Machine-learning estimates, not calculations

Formula	Space group	Case	Theory	Remark	Result
2H-AlN	-	Mg_Al-Sc_Al complex	ML-estimated HSE06	-	binding energy at E_F = the valence band's top 0.04 eV
hafnon, HfSiO4	-	Mg substituting for Hf next to the Mg-on-Hf substitution	ML-HSE06	shallow levels aren't counted	position of the -3/-4 level above the VBM 2.16 eV
monoclinic HfO2	-	Sn occupying one Hf site and the As-on-O substitution side by side	ML-predicted HSE06	-	stabilization energy of the pair in As_O(-1) + Sn_Hf(0) → As_O–Sn_Hf(-1) 0.73 eV
Si3N4	P63/m	As atom at an interstitial site with charge +3, β-phase	estimated r2SCAN	-	energy barrier for diffusion (excluding formation) 0.28 eV
α-quartz SiO2	-	Zn_Si substitution next to a nitrogen interstitial	ML-HSE06	-	binding energy of the pair in charge state 0 3.16 eV
zinc-blende InP	F-43m	C at a site normally held by P immediately neighbouring the Be-on-In substitution	estimated HSE06	shallow levels aren't counted	(+2/+1) level measured from the valence band maximum 0.24 eV
Al2O3	R-3c	iron hopping via vacancies, corundum, on Al's site, paired with a vacancy of Al, charge -2	ML-estimated r2SCAN	-	diffusion barrier 2.48 eV
In0.5Ga0.5As, with In and Ga in alternate (001) planes (the real alloy is mostly random)	-	phosphorus at a gallium site beside silver at an indium site	ML-HSE06	-	binding energy associated with Ag_In(-2) + P_Ga(+2) → Ag_In–P_Ga(0) 1.09 eV